ML-r²SCAN predicts that Na12Ir3IO12 (space group Ccc2) has a density ρ of 4.72 g/cm^3.
ML-r²SCAN predicts that monoclinic Ba2Dy3Mg8Nb3O22 (space group Cm) has a density ρ of 5.76 g/cm^3.
ML-r²SCAN predicts that trigonal La4Ag2Au5 (space group P3m1) has a density ρ of 10.5 g/cm^3.
ML-r²SCAN predicts that Cu8In2Po (space group P4/mmm) has a density ρ of 9.2 g/cm^3.
ML-r²SCAN+U gives BaCo4O7 (space group R3) a density ρ of 5.96 g/cm^3.
ML-r²SCAN predicts that hexagonal Sr6CoMn2 (space group P-62m) has a density ρ of 3.38 g/cm^3.
ML-r²SCAN gives tetragonal FeAg6Pt (space group P41) a density ρ of 11.4 g/cm^3.
ML-PBEsol gives Mn3Fe4Rh15 (space group P3m1) a density ρ of 11.3 g/cm^3.